Zr11O6 (space group #157) by ML-r2SCAN meta-GGA => K0 166 GPa
Zr3Se3S (space group #176) by ML-r2SCAN meta-GGA => K0 70 GPa
Cs3NaLuCl10 (space group #14) by ML-r2SCAN+rVV10 => K0 16.9 GPa
Na2MnGeO4 (space group #7) by ML-r2SCAN+U => K0 71 GPa
Sc5PS4 (space group #71) by ML-r2SCAN+rVV10 => K0 108 GPa
LaPd4Zn (space group #65) by ML-r2SCAN meta-GGA => K0 130 GPa
Bi2MnScO6 (space group #131) by ML-r2SCAN meta-GGA => K0 127 GPa
sodium gadolinium double tungstate (space group #2) by ML-r2SCAN+rVV10 => K0 89 GPa